Formula & Symmetry & System & Method & Result \\
\hline
BiYSe3 & Cccm & - & ML-hybrid DFT (HSE06) & estimated band gap 1.63 eV \\
TaVRh$_{6}$ & P4/mmm & (112) surface plane & ML-DFT (r2SCAN) & work function 4.89 eV \\